Compound & Symmetry & Method & Static εr \\
\hline
nickel molybdenum oxide Ni5Mo2O12 & C2/m & ML-PBEsol+U & 12.2 \\
calcium tin nitride CaSnN2 & P-1 & ML-r2SCAN & 17.9 \\